A fitted model's guesses for materials that may not exist:

Task: estimate the ML-r²SCAN+rVV10 result for CsLaSe2 in R-3m (at 300 K).
Answer: isochoric heat capacity per unit volume 1.1 MJ/(m³ K)